{"formula": "CuTe2Zn", "sg": "I-42d", "xc": "ML-r2SCAN+rVV10", "remark": "without LO-TO splitting", "highest phonon wavenumber at q = 0 (without LO–TO splitting) [cm^-1]": 201}
{"formula": "P2S6ScTl3", "sg": "C2/m", "xc": "ML-r2SCAN+rVV10", "E_f [eV per atom]": -0.8}